A fitted model's guesses for real and hypothetical materials (not simulated directly).

According to ML-r2SCAN and r2SCAN+rVV10, LiMgAs3O9 [No. 29] has a static dielectric constant ε_0 of 10.4.
At the ML-r2SCAN level, LaMgB5O10 [C2] shows a static dielectric constant ε_0 of 8.5.
At the ML-r2SCAN level, NaMgVO4 [No. 14] shows a static dielectric constant ε_0 of 7.9.
At the ML-PBE0 level, PdTeO4 [C2/c] shows a static dielectric constant ε_0 of 7.4.
At the ML-r2SCAN+U and HSE06 level, V2Cd2Fe4CuO14 [No. 166] shows a static dielectric constant ε_0 of 17.5.
According to ML-r2SCAN and r2SCAN+rVV10, EuBrCl [Pnma] has a static dielectric constant ε_0 of 9.7.
At the ML-r2SCAN+U, with HSE06's ε∞ level, NiRhNbO6 [P42nm] shows a static dielectric constant ε_0 of 61.7.
According to ML-HSEsol, Cs2Te2 [No. 55] has a static dielectric constant ε_0 of 8.4.
At the ML-r2SCAN level, LiGdTa4O12 [No. 15] shows a static dielectric constant ε_0 of 25.7.
At the ML-r2SCAN, with HSE06's ε∞ level, YAl5Si4O18 [No. 15] shows a static dielectric constant ε_0 of 7.2.
According to ML-r2SCAN, ordered Hg0.5Zn0.5Se [No. 26] has a static dielectric constant ε_0 of 15.1.
At the ML-r2SCAN level, lithium hexafluoroniobate [No. 148] shows a static dielectric constant ε_0 of 6.44.
At the ML-r2SCAN level, Be3Pb2O7 [No. 36] shows a static dielectric constant ε_0 of 16.6.
According to ML-r2SCAN, ScSe2 [No. 62] has a static dielectric constant ε_0 of 20.9.
At the ML-HSE06 level, Ag2CdSiO4 [No. 82] shows a static dielectric constant ε_0 of 10.9.
According to ML-HSE06, SrLaNb2O3P3 [No. 1] has a static dielectric constant ε_0 of 27.1.
At the ML-r2SCAN, with PBEsol+U's ε∞ level, K3Y2CuTe3S13 [No. 2] shows a static dielectric constant ε_0 of 13.7.
According to ML-r2SCAN, TaNb3In4O12 [No. 64] has a static dielectric constant ε_0 of 52.3.
At the ML-r2SCAN level, Nd3TaNbAl3O14 [No. 7] shows a static dielectric constant ε_0 of 24.7.
According to ML-r2SCAN+rVV10, BaMgTe2 [No. 156] has a static dielectric constant ε_0 of 10.2.
At the ML-r2SCAN level, SbVO5 [No. 85] shows a static dielectric constant ε_0 of 14.0.
At the ML-r2SCANh level, CsBa2AlO4 [P213] shows a static dielectric constant ε_0 of 14.2.
At the ML-r2SCAN and HSE06 level, Cd3B2Ru3O12 [No. 13] shows a static dielectric constant ε_0 of 14.6.
According to ML-r2SCAN, Ac2BaO4 [No. 139] has a static dielectric constant ε_0 of 43.0.